Estimates for ideal, clean interfaces

Ca$_{2}$Si(100) with a hexagonal CdSe(10$\bar{1}$0) overlayer; estimated r2SCAN+rVV10; ideal work of separation 1.3 J m⁻²
PtTe(0001) with a Mo$_{3}$Si(110) overlayer; estimated r2SCAN+rVV10; ideal work of separation 2.5 J m⁻²
CoAl(110)/Li$_{2}$O(111) interface; estimated r2SCAN+rVV10 (remark: this method failed a lab check: a work of adhesion's change between two substrates); ideal work of separation 0.6 J m⁻²
NdCd(110) with a Sr(0001) overlayer; estimated r2SCAN+rVV10; ideal work of separation 1.2 J m⁻²
K(100) with a LaCd(100) overlayer; estimated r2SCAN+rVV10; ideal work of separation 0.7 J m⁻²
InAs(100) with a NiMnSb(100) overlayer; estimated r2SCAN+rVV10 (remark: this method failed a lab check: work of separation); ideal work of separation 2.2 J m⁻²
BP(100) with a cubic GaN(100) overlayer; estimated r2SCAN+rVV10; ideal work of separation 5.7 J m⁻²
Fm-3m Ac(110) on P213 RuSi(110); estimated r2SCAN+rVV10 (remark: this method failed a lab check: work of separation); ideal work of separation 2.9 J m⁻²